{"formula": "Cr2Rb2O7", "sg": "P-3", "xc": "ML-DFT-HSE06", "predicted E_gap [eV]": 4.17}
{"formula": "PtRh2La3", "sg": "Pnma", "xc": "ML-DFT-r2SCAN", "bulk modulus [GPa]": 73}
{"formula": "SiGe (Ge content 90.625%)–GaAsSb (Sb content 31.25%) heterointerface on a (001) GaAs substrate", "xc": "ML-HSE06+SOC", "remark": "this method failed a lab check", "conduction-band offset (GaAs0.6875Sb0.3125 minus Si0.09375Ge0.90625) [eV]": 0.03}
{"formula": "VB/CdS(000-1)", "xc": "ML-DFT-r2SCAN", "interface energy per unit area [J/m^2]": 1.48}